Calculated results with some random noise added

crystal & space group & case & functional & remark & result \\
\hline
monoclinic alumina (Al$_2$O$_3$) & No. 12 & diffusion of interstitial Mo, θ-phase, doubly positive, unpaired electrons: 2 & approximate HSE06 hybrid DFT & - & migration energy barrier along the [0 1 0] direction 1.13 eV \\
tetragonal strontium titanate (SrTiO$_3$) & No. 140 & diffusion of interstitial F, tetragonal, singly positive & approximate HSE06 hybrid DFT & r2SCAN's barrier changed by +0.56 eV from the smaller supercell to the larger, so it may not be converged in the cell's size; At the highest saddle the closed shell isn't the lowest electronic state & E$_{mig}$ for 3D diffusion 2.8 eV \\
tetragonal zirconium silicate (ZrSiO$_4$) & No. 141 & diffusion of O-site C via O vacancies, zircon-type, net charge 0 & approximate r2SCAN meta-GGA & In r2SCAN a form with the empty site further from the guest, or the host further rearranged, lies up to 0.8 eV below the lowest compact form & migration energy barrier along the [1 0 0] direction 1.72 eV \\
SiC & F-43m & W migration by the interstitial mechanism, 3C, charge +1, unpaired electrons: 1 & approximate r2SCAN meta-GGA & - & E$_{mig}$ for 3D diffusion 1.34 eV \\
SiGe & F-43m & Co migration by the interstitial mechanism, ordered zinc-blende, charge +1, unpaired electrons: 2 & approximate r2SCAN meta-GGA & - & E$_{mig}$ for 3D diffusion 1.24 eV \\
GaAs & F-43m & Mn migration by the interstitial mechanism, zinc-blende, charge +2, unpaired electrons: 5 & approximate HSE06 hybrid DFT & - & E$_{mig}$ for 3D diffusion 0.7 eV \\
hexagonal beryllium oxide (BeO) & No. 186 & diffusion of interstitial Ag, wurtzite, net charge 0, unpaired electrons: 1 & approximate r2SCAN meta-GGA & - & migration energy for two-dimensional diffusion in the (0 0 1) plane 0.97 eV \\
AlAs & F-43m & Sn migration by the interstitial mechanism, zinc-blende, charge +2 & approximate HSE06 hybrid DFT & - & E$_{mig}$ for 3D diffusion 1.39 eV \\
Cu2O & Pn-3m & Be migration by the interstitial mechanism, cuprite, charge +2 & approximate HSE06 hybrid DFT & In r2SCAN a form with the displaced host atom further from the guest, or the host further rearranged, lies up to 0.1 eV below the lowest compact form; The lowest form's or the saddle's largest moves, in the smaller cell and then in HSE06, add up to over 0.8 Å, so HSE06's value is less sure & E$_{mig}$ for 3D diffusion 0.76 eV \\
cubic magnesium oxide (MgO) & No. 225 & diffusion of interstitial C, rock-salt, net charge +4 & approximate r2SCAN meta-GGA & - & E$_{mig}$ for 3D diffusion 2.8 eV \\
BAs & F-43m & Co migration by the interstitial mechanism, zinc-blende, charge +1, unpaired electrons: 2 & approximate r2SCAN meta-GGA & - & E$_{mig}$ for 3D diffusion 2.19 eV \\
orthorhombic disilicon dinitride oxide (Si$_2$N$_2$O) & No. 36 & diffusion of interstitial Al, orthorhombic, triply positive & approximate HSE06 hybrid DFT & - & migration energy barrier along the [0 0 1] direction 0.89 eV \\
cubic indium oxide (In$_2$O$_3$) & No. 206 & diffusion of interstitial Na, bixbyite, singly positive & approximate r2SCAN meta-GGA & - & E$_{mig}$ for 3D diffusion 1.23 eV \\
TiO2 & P42/mnm & In migration by the vacancy mechanism, rutile, on Ti's site, paired with a vacancy of Ti, charge -5 & approximate r2SCAN meta-GGA & The guest and the vacancy have formal charges of one sign, so they may repel, and be kept together only by the definition & E$_{mig}$ for 3D diffusion 1.09 eV \\
Si & Fd-3m & Co migration by the interstitial mechanism, diamond-cubic, charge +1, unpaired electrons: 2 & approximate r2SCAN meta-GGA & - & E$_{mig}$ for 3D diffusion 0.57 eV \\
cubic cadmium telluride (CdTe) & No. 216 & diffusion of interstitial Zr, zinc-blende, net charge +4 & approximate HSE06 hybrid DFT & - & E$_{mig}$ for 3D diffusion 1.59 eV \\
hexagonal aluminum nitride (AlN) & No. 186 & diffusion of interstitial Zn, wurtzite, doubly positive & approximate r2SCAN meta-GGA & - & migration energy for two-dimensional diffusion in the (0 0 1) plane 0.89 eV \\
Sc2O3 & Ia-3 & Hf migration by the interstitial mechanism, bixbyite, charge +4 & approximate r2SCAN meta-GGA & In r2SCAN another form that isn't compact lies up to 0.1 eV below the one that the barrier counts from & E$_{mig}$ for 3D diffusion 2.38 eV \\